Machine-learning estimates for real and hypothetical materials (not calculations):

1. rhombohedral Mo₂Ni₃₂ZnTa₅ in #166: ML-DFT-r2SCAN N(E_F) 0.500 per eV per atom
2. monoclinic Hf₂CaAg₈ in #12: ML-DFT-r2SCAN N(E_F) 0.441 per eV per atom
3. orthorhombic Ga₄Mg₄Sm₃ in #71: ML-DFT-r2SCAN N(E_F) 0.284 per eV per atom
4. orthorhombic TiCu₂La₂ in #65: ML-DFT-r2SCAN N(E_F) 0.95 per eV per atom
5. monoclinic Ga₅Zn₂Sc₄ in #10: ML-DFT-r2SCAN N(E_F) 0.597 per eV per atom
6. orthorhombic Ru₄Co₈Fe₃Cr in #40: ML-DFT-r2SCAN N(E_F) 0.74 per eV per atom
7. Ta2VW5 in P21212: ML-DFT-r2SCAN N(E_F) 0.479 per eV per atom
8. tetragonal Al₃CrSc₄ in #139: ML-DFT-r2SCAN N(E_F) 0.430 per eV per atom
9. In3Zn5 in Pmm2: ML-DFT-r2SCAN N(E_F) 0.316 per eV per atom
10. monoclinic ZnMoY₃ in #12: ML-DFT-r2SCAN N(E_F) 0.79 per eV per atom
11. Mn3V28B4C12Se24 in I4/mmm: ML-DFT-r2SCAN N(E_F) 0.337 per eV per atom
12. Sr4Nb4Ir2WO17 in Fm-3m: ML-r²SCAN+U N(E_F) 0.198 per eV per atom
13. orthorhombic Ir₆W₅Al in #65: ML-DFT-r2SCAN N(E_F) 0.387 per eV per atom
14. tetragonal BiZrHf in #107: ML-DFT-r2SCAN N(E_F) 0.594 per eV per atom
15. orthorhombic Ga₄Ni₂Mg in #70: ML-DFT-r2SCAN N(E_F) 0.341 per eV per atom
16. Ag2PdNpO8 in Cmmm: ML-r²SCAN+U N(E_F) 0.242 per eV per atom
17. tetragonal Ir₂TaHfCa in #119: ML-DFT-r2SCAN N(E_F) 0.570 per eV per atom
18. tetragonal Bi₅Sc₂YNd₂ in #87: ML-r²SCAN+rVV10 N(E_F) 0.139 per eV per atom
19. Ba3Mn2Ge8 in Cmmm: ML-DFT-r2SCAN N(E_F) 0.367 per eV per atom
20. Sr2Pd3Zn4Ga in P-4m2: ML-DFT-r2SCAN N(E_F) 0.413 per eV per atom
21. Hf3Mn2VFe6B8 in P-6m2: ML-DFT-r2SCAN N(E_F) 0.384 per eV per atom
22. orthorhombic Pd₅Ge₃ in #65: ML-DFT-r2SCAN N(E_F) 0.360 per eV per atom
23. monoclinic GaY₄SiTe₂ in #10: ML-r²SCAN+rVV10 N(E_F) 0.509 per eV per atom
24. Na2PtIn in P63/mmc: ML-DFT-r2SCAN N(E_F) 0.446 per eV per atom
25. tetragonal NiAu₂Er₂ in #127: ML-DFT-r2SCAN N(E_F) 0.613 per eV per atom
26. orthorhombic Fe₄Cr₃Ge₂Si₂ in #71: ML-DFT-r2SCAN N(E_F) 0.520 per eV per atom
27. tetragonal Ga₂InSn₇ in #139: ML-DFT-r2SCAN N(E_F) 0.452 per eV per atom
28. CaLa2YAlIn2 in Pm: ML-DFT-r2SCAN N(E_F) 0.431 per eV per atom
29. hexagonal Be₂Cu₃Y in #191: ML-DFT-r2SCAN N(E_F) 0.466 per eV per atom
30. hexagonal Al₃Ga₂Sr₂Ba in #194: ML-DFT-r2SCAN N(E_F) 0.361 per eV per atom
31. monoclinic GaAg₃La in #8: ML-DFT-r2SCAN N(E_F) 0.467 per eV per atom
32. trigonal Nb₃O₄S₂ in #156: ML-r²SCAN+rVV10 N(E_F) 0.334 per eV per atom